Rough figures, taken from calculations and perturbed at random

A H–Cl defect pair (H_i–Cl_S) in 2H-WS2 was studied in approximate HSE, where its (0/+2) charge transition level above the VBM equals 0.68 eV.
Within approximate HSE, a H–vacancy defect pair (H_i–Vac_Si) in sinoite (Si2N2O) (remark: the host may rearrange around v_Si–H_i(+1); v_Si can rearrange into a lower defect) is found to have a binding energy E_b (positive = bound) for Vac_Si^0 + H_i^+1 → (Vac_Si-H_i)^+1 of 1.84 eV.
Sc on Hf's site next to Zr on Hf's site in monoclinic HfO2 [P21/c] was studied in approximate HSE (remark: the host may rearrange around Sc_Hf(+1)), where its binding energy E_b (positive = bound) for Sc_Hf^+1 + Zr_Hf^0 → (Sc_Hf-Zr_Hf)^+1 equals 0.35 eV.
A vacancy–Hf defect pair (Vac_O–Hf_La) in hexagonal La2O3 was studied in approximate HSE, where its binding energy E_b (positive = bound) for Hf_La^+1 + Vac_O^+1 → (Hf_La-Vac_O)^+2 equals 0.22 eV.
A H–Al defect pair (H_i–Al_Si) in Si was studied in approximate HSE, where its binding energy E_b (positive = bound) for Al_Si^-1 + H_i^+1 → (Al_Si-H_i)^0 equals 0.95 eV.
Within approximate HSE, Ti on Si's site next to a vacancy of Si in 4H-SiC [P63mc] (remark: Ti_Si–v_Si(-1) can rearrange into a lower defect; Ti_Si–v_Si can rearrange into a lower defect) is found to have a (-2/-1) charge transition level above the VBM of 1.81 eV.
Within approximate HSE, Al on Zr's site next to N on O's site in monoclinic ZrO2 [P21/c] (remark: the host may rearrange around N_O(+3)) is found to have a binding energy E_b (positive = bound) for Al_Zr^-1 + N_O^+3 → (Al_Zr-N_O)^+2 of 2.85 eV.
Within approximate HSE, a N–Al defect pair (N_i–Al_Ga) in GaN is found to have a binding energy E_b (positive = bound) for Al_Ga^0 + N_i^-1 → (Al_Ga-N_i)^-1 of 0.73 eV.
A F–Y defect pair (F_i–Y_Ca) in alpha-CaF2 was studied in approximate HSE, where its (0/+1) charge transition level above the VBM equals 1.54 eV.
A Mg-on-Ge substitution in hexagonal GeO2 was studied in approximate HSE (remark: the host may rearrange around Mg_Ge(+1); the host may rearrange around Mg_Ge(+2)), where its (+1/+2) charge transition level above the VBM equals 0.7 eV.
Migration of the Ru interstitial in zircon-type HfSiO4 (doubly positive) was studied in approximate r²SCAN (remark: At the highest saddle the closed shell isn't the lowest electronic state; If the spin changes on the way, to 2 unpaired electrons, the barrier in r2SCAN could be as low as 1.84 eV; If the spin changes on the way, to 2 unpaired electrons, the barrier in HSE06 could be as low as 1.96 eV), where its energy barrier for migration along [0 0 1] equals 2.06 eV.
Within approximate HSE, a Na–Na defect pair (Na_Cd–Na_Cd) in CdTe (remark: a lower state of Na_Cd–Na_Cd(0) may be missing) is found to have a binding energy E_b (positive = bound) for neutral pair from neutral constituents of 0.98 eV.
Within approximate HSE, Ga on Al's site next to Zr on Al's site in wurtzite AlN [P63mc] is found to have a binding energy E_b (positive = bound) for Fermi energy at the conduction band edge of -0.03 eV.
A N–Al defect pair (N_O–Al_Zr) in ordered Hf0.5Zr0.5O2 [No. 7] (alloy with ordered site occupancy) was studied in approximate HSE, where its binding energy E_b (positive = bound) for neutral pair from neutral constituents equals 1.31 eV.
Ag on Zn's site next to Cl on S's site in zinc-blende ZnS [F-43m] was studied in approximate HSE, where its binding energy E_b (positive = bound) for Ag_Zn^-1 + Cl_S^+1 → (Ag_Zn-Cl_S)^0 equals 0.51 eV.
Cl on O's site next to Ga on Al's site in alpha-Al2O3 [R-3c] was studied in approximate HSE (remark: some electrons of Ga_Al(-2) may be the host's own), where its binding energy E_b (positive = bound) for Cl_O^+1 + Ga_Al^-2 → (Cl_O-Ga_Al)^-1 equals 2.18 eV.
Al on Sn's site next to Al on Sn's site in rutile SnO2 [P42/mnm] was studied in approximate HSE, where its binding energy E_b (positive = bound) for Al_Sn^-1 + Al_Sn^0 → (Al_Sn-Al_Sn)^-1 equals 0.15 eV.
Within approximate HSE, a N–N defect pair (N_O–N_O) in ZnO is found to have a binding energy E_b (positive = bound) for N_O^+1 + N_O^+1 → (N_O-N_O)^+2 of 3.29 eV.
Within approximate HSE, a vacancy–Sn defect pair (Vac_O–Sn_In) in bixbyite In2O3 is found to have a binding energy E_b (positive = bound) for Sn_In^+1 + Vac_O^+2 → (Sn_In-Vac_O)^+3 of -1.18 eV.
Cl on O's site next to Si on Ga's site in β-Ga2O3 [C2/m] was studied in approximate HSE (remark: at or just beyond a band edge in HSE06), where its (0/+2) charge transition level above the VBM equals 5.15 eV.
Within approximate HSE, a vacancy–Zr defect pair (Vac_Y–Zr_Y) in bixbyite Y2O3 (remark: at or just beyond a band edge in HSE06) is found to have a (-3/-2) charge transition level below the CBM of -0.31 eV.
Migration of the F interstitial in bulk 2H-MoS2 (singly negative) was studied in approximate HSE (remark: r2SCAN's barrier changed by -0.11 eV from the smaller supercell to the larger, so it may not be converged in the cell's size), where its migration energy in the (0 0 1) plane equals 0.82 eV.
Within approximate HSE, Ag migration by the interstitial mechanism in GaP [F-43m] (zinc-blende, charge +1) is found to have a migration barrier for 3D diffusion of 0.7 eV.
Within approximate HSE, a Cu–As defect pair (Cu_Ga–As_Ga) in GaAs is found to have a binding energy E_b (positive = bound) for As_Ga^+1 + Cu_Ga^-2 → (As_Ga-Cu_Ga)^-1 of 1.07 eV.
Within approximate r²SCAN, Pt-vacancy-assisted migration of Pt-site Au in Pt is found to have a migration barrier for 3D diffusion of 1.48 eV.
Within approximate r²SCAN, migration of the Cl interstitial in MgO (singly positive) is found to have a migration barrier for 3D diffusion of 2.2 eV.
A vacancy–Sn defect pair (Vac_Zn–Sn_Ga) in ZnGaInO4 [No. 10] (alloy with ordered site occupancy) was studied in approximate HSE (remark: the host may rearrange around Sn_Ga–v_Zn(+2); a lower state of Sn_Ga–v_Zn(+2) may be missing), where its (-1/+2) charge transition level above the VBM equals 0.87 eV.
Within approximate HSE, a P–Ga defect pair (P_Ge–Ga_Ge) in Ge is found to have a binding energy E_b (positive = bound) for Ga_Ge^-1 + P_Ge^+1 → (Ga_Ge-P_Ge)^0 of 0.52 eV.
Within approximate HSE, Sn on In's site next to a vacancy of In in CuAu-I ordered InGaAs2 [P-4m2] (an ordered alloy) (remark: Sn_In–v_In can rearrange into a lower defect) is found to have a (-2/-1) charge transition level above the VBM of 0.81 eV.
A H–H defect pair (H_i–H_i) in c-BN was studied in approximate HSE, where its (0/+2) charge transition level below the CBM equals 3.99 eV.
Zn migration by the vacancy mechanism in W [Im-3m] (bcc, on W's site, paired with a vacancy of W) was studied in approximate r²SCAN, where its migration barrier for 3D diffusion equals 2.07 eV.
Within approximate r²SCAN, Ru migration by the interstitial mechanism in TiO2 [P42/mnm] (rutile, charge +2) (remark: The test that the top is a first-order saddle didn't settle) is found to have an energy barrier for migration along [0 0 1] of 3 eV.